So the ML-estimated effective mass of V$_5$Br$_9$ is 3.64 m0.
Students should remember that TlAuSrO$_4$ (R$\bar{3}$m, No. 166) has an ML-estimated conduction-band effective mass of 0.43 m₀.
Similarly, the ML-estimated electron effective mass of Cd1.45Ga0.2In0.9Sn0.45O4 is 0.212 m₀.
Caption: Tl$_3$SbO$_3$ unit cell. ML-estimated effective electron mass: 0.58 m₀.
OK so Sr3Si2As4O17 has an ML-estimated electron effective mass of 0.51 m_e.